Machine-learning estimates, not calculations

Task: estimate the ML-r2SCAN+rVV10 result for the P6_3/mmc V2AlC(0001)/Pnma CaTiO3(100) interface (remark: this method failed a lab check: work of separation).
Answer: work of separation (WoS) 2.59 J m⁻²

Task: estimate the ML-r2SCAN+rVV10 result for the C2 Ni5Ge3(100)/Fd-3m Ge(111) interface (remark: this method failed a lab check: work of separation).
Answer: work of separation (WoS) 2.52 J m⁻²

Task: estimate the ML-r2SCAN+rVV10 result for the Pbam Ca2SnO4(010)/P4mm BaTiO3(110) interface.
Answer: work of separation (WoS) 1.86 J m⁻²

Q: What does ML-r2SCAN+rVV10 give for the I4/mmm K2HgO2(001)/Pnma MoO3(100) interface?
A: The work of separation (WoS) is 0.49 J m⁻².

Q: What does ML-r2SCAN+rVV10 give for the P-6m2 MoP(10-11)/Fm-3m NaBr(110) interface (remark: this method failed a lab check: work of separation)?
A: The work of separation (WoS) is 0.72 J m⁻².

Q: What does ML-r2SCAN+rVV10 give for the P6_3/mmc CaIn2P2(0001)/Immm Sr2PdO3(001) interface?
A: The work of separation (WoS) is 0.91 J m⁻².

Task: estimate the ML-r2SCAN+rVV10 result for I4/mmm VNi3(101) on I4/mcm V5Si3(110).
Answer: work of separation (WoS) 5.05 J m⁻²

Task: estimate the ML-r2SCAN+rVV10 result for the Fm-3m Au(111)/P6_3/mmc Lu(0001) interface.
Answer: work of separation (WoS) 3.97 J m⁻²

Task: estimate the ML-r2SCAN+rVV10 result for the Fm-3m LiCl(100)/P3_121 Te(10-10) interface.
Answer: work of separation (WoS) 0.22 J m⁻²

Q: What does ML-r2SCAN+rVV10 give for the P6_3/mcm Zr5Si3(0001)/P6/mmm NbAu2(10-10) interface?
A: The work of separation (WoS) is 3.86 J m⁻².

Task: estimate the ML-r2SCAN+rVV10 result for the P6/mmm YSi2(10-10)/Fd-3m Ge(111) interface (remark: this method failed a lab check: work of separation).
Answer: work of separation (WoS) 1.38 J m⁻²

Task: estimate the ML-r2SCAN+rVV10 result for the P6_3/mcm Y5Ge3(0001)/Fm-3m SrF2(111) interface (remark: this method failed a lab check: work of separation).
Answer: work of separation (WoS) 0.87 J m⁻²

Task: estimate the ML-r2SCAN+rVV10 result for the P312 SrGeTeO6(11-22)/Fm-3m Mg2Si(111) interface.
Answer: work of separation (WoS) 2.05 J m⁻²

Task: estimate the ML-r2SCAN+rVV10 result for the Fm-3m Pb(111)/Cmcm TiSi2(021) interface.
Answer: work of separation (WoS) 1.36 J m⁻²

Task: estimate the ML-r2SCAN+rVV10 result for the Pm-3m BaSnO3(100)/Pm-3m CsAu(110) interface.
Answer: work of separation (WoS) 0.96 J m⁻²

Q: What does ML-r2SCAN+rVV10 give for the C2/m Nb6C5(11-1)/Fm-3m Au(110) interface?
A: The work of separation (WoS) is 3.06 J m⁻².